Estimates from a network trained on simulations for possibly hypothetical materials (not first-principles results).

Within ML-r²SCAN+rVV10, a Sb(01-12) contact to MoSSe monolayer (Se side down) is found to have a rigid work of separation of 0.36 J/m².

Within ML-DFT (r2SCAN), Be<sub>2</sub>K<sub>4</sub>Nb<sub>3</sub>O<sub>14</sub>Rh (I4<sub>1</sub>/acd) (remark: without LO-TO splitting) is found to have a top zone-centre optical mode of 978 cm^-1.

Within ML-r²SCAN+rVV10, TiAl(101) bonded to CaZrO<sub>3</sub>(001) (orthorhombic perovskite structure) (remark: this method failed a lab check) is found to have an interface separation energy of 1.81 J/m².

the a-SiO<sub>2</sub>/a-HfO<sub>2</sub> interface with Al–Nd oxide interlayer (cation ratio 75:25) was studied in ML-DFT (r2SCAN) (remark: a learned potential made the glass; this method failed a lab check; the HfO2 is largely crystalline), where its ΔV<sub>th</sub> equals -0.125 V.

the Fm-3m VN(100)/P2/c YTaO<sub>4</sub>(001) interface was studied in ML-r²SCAN+rVV10 (remark: this method failed a lab check), where its work of separation per unit area equals 1.48 J/m².

BaH<sub>4</sub>Sr (Pca2<sub>1</sub>) was studied in ML-DFT (r2SCAN), where its effective mass of electrons equals 0.82 m_0.

Mn in an interstitial position (Mn<sub>i</sub>) in zinc germanate (Zn<sub>2</sub>GeO<sub>4</sub>) (I-42d) was studied in an ML model of the study of a defect (r²SCAN, against HSE06's band edges) (remark: further charges may be stable), where its E<sub>f</sub>(defect) at E<sub>F</sub> = (E<sub>V</sub> + E<sub>C</sub>)/2 for the most favorable chemical potentials equals 0.73 eV.

Within ML-DFT (r2SCAN), CrRh<sub>2</sub>Sb (I4/mmm) is found to have a compression modulus of 190 GPa.